Approximate values from a learned model for materials that may not exist (not first-principles results).

| Compound | Symmetry | System | Functional | Remark | Result |
|---|---|---|---|---|---|
| SrCa19 | P4/mmm | - | ML-DFT-r2SCAN | - | plasma frequency 3.61 eV |
| Mn5ZnGaPb | P4/mmm | - | ML-DFT-r2SCAN | - | shear modulus 40.8 GPa |
| Ni2ZrGe(0001) slab | P63/mmc | - | ML-RPBE | - | adsorption energy of S by RPBE -3.08 eV |
| I4/mcm W5Si3(100) on R-3m CaGa2As2(11-20) | - | - | ML-r²SCAN+rVV10 | this method failed a lab check | work of separation 1.90 J/m² |
| Si3GePt6 | Amm2 | - | ML-DFT-r2SCAN | - | plasma frequency 4.03 eV |
| amorphous Mo86Ba14 oxynitride with 20% N | - | - | ML-r²SCAN+rVV10 | a learned potential made the glass | Young's modulus 66 GPa |
| RuNiCu3 | Pm-3m | - | ML-DFT-r2SCAN | - | formation energy 0.17 eV per atom |
| Ni/In2AsP(110) | - | - | ML-DFT-r2SCAN | - | interface energy 0.41 J/m² |
| Au(111) on Ti-ended Ti2AlC(0001) (211 MAX structure) | - | - | ML-r²SCAN+rVV10 | this method failed a lab check | work of separation 4.42 J/m² |
| Zr2Al | I4/mcm | - | ML-DFT-r2SCAN | - | phonon-limited resistivity at 300 K 49 μΩ cm |
| non-crystalline Li–C–H (18 at.% Li, 78 at.% C and 4 at.% H, mass density 2.493 g cm⁻³) | - | - | ML-r²SCAN+rVV10 | a learned potential made the glass | formation energy 0.32 eV/atom |
| BaZnAl2S5 | P21 | zinc vacancy (V_Zn) | ML-DD-RSH-CAM | further charges may be stable | transition level above valence band (+1/0) 1.07 eV |
| RbHgScS3 | P3m1 | - | ML-r²SCAN+rVV10 | - | shear modulus 21.3 GPa |
| P6/mmm MgB2(10-10) on P-3m1 CaMg2Bi2(0001) | - | - | ML-r²SCAN+rVV10 with HSE06 band edges | this method failed a lab check | electron barrier 0.68 eV |
| YSO (Y2SiO5) | Pnma | yttrium antisite on the silicon site (Y_Si), optimal growth conditions for forming the defect | ML-r²SCAN with HSE06 band edges | further charges may be stable | formation energy with Fermi level in mid gap 1.72 eV |
| Li2Fe(CO3)2(100) slab | I-43m | - | ML-DFT-r2SCAN | - | ionization energy 4.21 eV |
| Ta2NbO6 | C2/m | - | ML-r²SCAN+rVV10 | - | plasma frequency 1.93 eV |
| non-crystalline ZnGeWInOx (Zn:Ge:W:In = 52:26:17:5) | - | - | ML-r²SCAN+rVV10 | a learned potential made the glass | Young's modulus 70 GPa |
| SrSi/AlSb(110) | - | - | ML-r²SCAN with HSE06 band edges | this method failed a lab check | electron barrier 0.79 eV |
| Au2(Se6)(AsF6)2 | P-1 | - | ML-r²SCAN+rVV10 | - | electron effective mass 1.95 electron masses |
| Fm-3m LaTe(100) on Pmn21 AgCd2GaS4(100) | - | - | ML-r²SCAN+rVV10 with HSE06 band edges | this method failed a lab check | electron barrier 0.09 eV |
| GdTm3InAs3Pt15 | P-62m | - | ML-DFT-r2SCAN | - | shear modulus 51 GPa |
| C6H15AgF6N3P | P-1 | - | ML-r²SCAN+rVV10 | - | electron effective mass 1.85 electron masses |
| Mg4V6N12S | I-43m | N–S exchange defect, charge: 0 | ML-DFT-r2SCAN | - | energy to exchange two nearby atoms 2.47 eV |